* a-Co9C91 (mass density 3.100 g cm⁻³): ML-r2SCAN+rVV10 (remark: a learned potential made the glass) Young's modulus (Y) 630 GPa
* amorphous 70.9WO3-14.3B2O3-14.9GeO2 (mol%): ML-r2SCAN+rVV10 (remark: a learned potential made the glass) Young's modulus (Y) 36.6 GPa
* a-Zr68N32: ML-r2SCAN (remark: a learned potential made the glass; the modulus is about 15% above a fully relaxed glass's) Young's modulus (Y) 147 GPa
* amorphous Ge31Te32Se37: ML-r2SCAN+rVV10 (remark: a learned potential made the glass) Young's modulus (Y) 18.5 GPa
* amorphous 36.1Sc2O3-63.9ZrO2 (mol%): ML-r2SCAN+rVV10 (remark: a learned potential made the glass) Young's modulus (Y) 141 GPa
* a-Ga34Ge39Se27: ML-r2SCAN+rVV10 (remark: a learned potential made the glass) Young's modulus (Y) 70 GPa
* amorphous 48GeO2-29ZnO-23HfO2 (mol%): ML-r2SCAN+rVV10 (remark: a learned potential made the glass) Young's modulus (Y) 91 GPa
* a-Mg0.54Si0.37La0.09O1.119N0.197: ML-r2SCAN+rVV10 (remark: a learned potential made the glass) Young's modulus (Y) 114 GPa